Q: What does ML-DD-r²SCANH with spin-orbit coupling give for Cs3CaTiBr9 [P6322]?
A: The estimated band gap is 4.19 eV.

Q: What does ML-r2SCAN give for Sn3Pd4Sc2 [P-3m1]?
A: The bulk modulus is 120 GPa.